Machine-learning estimates (not simulated directly)

According to ML-r2SCAN+rVV10, Ca4HfN4 in P42/nmc (remark: without LO-TO splitting) has an ω<sub>max</sub>(Γ) of 731 cm^-1.
According to ML-DFT-r2SCAN, Sc<sub>2</sub>NH<sub>3</sub> in I-42d, #122 has a predicted energy gap of 1.03 eV.
According to ML-r2SCAN with HSE06 band edges, NiP<sub>3</sub>/GaN(0001) (remark: this method failed a lab check) has a Schottky barrier height for electrons of 0.59 eV.
At the ML-DFT-r2SCAN level, Na3ZrMn8 in P1 shows a ħω_p of 1.31 eV.
At the ML-RPBE level, Th<sub>7</sub>ZrO<sub>16</sub>(100) surface in Immm, #71 shows an energy of adsorption of CO (GGA-RPBE) of -0.27 eV.
At the ML-DFT-HSE06 level, Ni<sub>2</sub>Zr in Imm2, #44 shows a predicted energy gap of 0.00 eV.
According to ML-DFT-r2SCAN, In<sub>5</sub>Sc<sub>8</sub>Tm<sub>12</sub>S<sub>10</sub> in Cmcm, #63 has a room-temperature resistivity of 97 μΩ cm.
According to ML-DFT-HSE06, the (11-2) surface of ZnPt2O5 in C2/c (from the bulk band edges) has an E<sub>vac</sub> − E<sub>VBM</sub> of 7.30 eV.
According to ML-DFT-r2SCAN, glassy Fe<sub>38</sub>Co<sub>30</sub>Cu<sub>13</sub>P<sub>19</sub> (at.%) (remark: a learned potential made the glass; the modulus is about 15% above a fully relaxed glass's) has a Young's modulus E of 143 GPa.
At the ML-r2SCAN+rVV10 with HSE06 band edges level, Al(001) deposited on berlinite-type GaPO<sub>4</sub>(01−12) shows a Schottky barrier height for electrons of 1.94 eV.
At the ML-DFT-r2SCAN level, ZrYF<sub>7</sub> in P2<sub>1</sub>, #4 shows a hole effective mass of 20.6 m0.
At the ML-r2SCAN+rVV10 level, AuAgCaGeSe<sub>4</sub> in Ccc2, #37 (remark: without LO-TO splitting) shows an ω<sub>max</sub>(Γ) of 292 cm^-1.
At the ML-r2SCAN+rVV10 level, C<sub>14</sub>H<sub>12</sub>MnN<sub>2</sub>O<sub>4</sub>S in P-1, #2 shows a formation energy of -0.30 eV per atom.
According to ML-r2SCAN+rVV10, CdRbCsSiSe<sub>4</sub> in I222, #23 has a shear modulus G of 10.8 GPa.
According to ML-DFT-r2SCAN, Fe<sub>4</sub>ZrHf(331) surface in F-43m, #216 has a workfunction of 3.84 eV.
At the ML-DFT-r2SCAN level, the (11-23) surface of MgRh6SiP3 in P-6m2 shows a r²SCAN adsorption energy of COOH of -1.75 eV.